Estimated by a model fitted to DFT

Formula & Theory & Remark & Work of separation [J/m²] \\
\hline
cubic YZn(100) on a cubic LaSn₃(110) substrate & estimated r2SCAN+rVV10 & - & 2.42 \\
P63/mmc Os(10-10) on Fm-3m Al(100) & estimated r2SCAN+rVV10 & - & 4.57 \\
hcp Er(101̄1) on a TaN(101̄0) (P6̄m2) substrate & estimated r2SCAN+rVV10 & - & 3.5 \\
C15 ZrW₂(111) on a tetragonal NbPd₃(101) substrate & estimated r2SCAN+rVV10 & - & 5.36 \\
F-43m GaN(111)A on F-43m SiC(111)B & estimated r2SCAN+rVV10 & - & 7.54 \\
cubic Mg₃NF₃(100) on a cubic BaF₂(110) substrate & estimated r2SCAN+rVV10 & - & 1.13 \\
tetragonal SrGa₄(112) on a hexagonal ZrNi₃(0001) substrate & estimated r2SCAN+rVV10 & - & 2.62 \\
cubic NaCl(100) on a tetragonal SrWO₄(001) substrate & estimated r2SCAN+rVV10 & - & 0.61 \\
I-42m Cu2WS4(001) on Cmc21 SrBi2Ta2O9(100) & estimated r2SCAN+rVV10 & - & 0.3 \\
Ca(001)/NbC(110) (rock salt structure) interface & estimated r2SCAN+rVV10 & this method has passed no lab check, and failed one on pairs that react & 2.83 \\
cubic CoAl(110) on a rhombohedral BaGeF₆(112̄0) substrate & estimated r2SCAN+rVV10 & this method failed a lab check: work of separation & 0.48 \\
I4/mmm ZrH2(101) on I4/mmm Hf3Te2(001) & estimated r2SCAN+rVV10 & - & 0.62 \\
chalcopyrite MgGeP₂(100) on a loellingite FeAs₂(001) substrate & estimated r2SCAN+rVV10 & - & 1.72 \\
Mg(0001) on YVO4(110) (zircon structure) & estimated r2SCAN+rVV10 & this method failed a lab check: a work of adhesion's change between two substrates & 0.83 \\
cubic ZnS(110) on a half-Heusler TaRuSb(110) substrate & estimated r2SCAN+rVV10 & - & 1.36 \\
hexagonal NbSi₂(101̄0) on a fcc Rh(110) substrate & estimated r2SCAN+rVV10 & - & 5.88 \\
RuAl(110)/In₂O₃(0001) (corundum structure) interface & estimated r2SCAN+rVV10 & this method failed a lab check: a work of adhesion's change between two substrates & 1.69 \\
body-centered tetragonal In(101) on a bcc Ra(100) substrate & estimated r2SCAN+rVV10 & - & 1.43 \\
Fd-3m NdPt2(110) on I4/mmm Ca4Sb2O(001) & estimated r2SCAN+rVV10 & this method failed a lab check: work of separation & 1.5 \\
orthorhombic Nb₂B₃(010) on a monoclinic MoO₂(100) substrate & estimated r2SCAN+rVV10 & - & 2.84 \\
rhombohedral NaLuS₂(101̄4) on an orthorhombic InS(100) substrate & estimated r2SCAN+rVV10 & - & 0.47 \\
Pna21 CdP2(100) on Fm-3m KBr(100) & estimated r2SCAN+rVV10 & - & 0.31 \\
R-3m PtTe(0001) on P21/m TaSe3(10-2) & estimated r2SCAN+rVV10 & - & 0.29 \\
α-Ti₂Se(100) on a cubic CsAu(110) substrate & estimated r2SCAN+rVV10 & this method failed a lab check: work of separation & 1.32 \\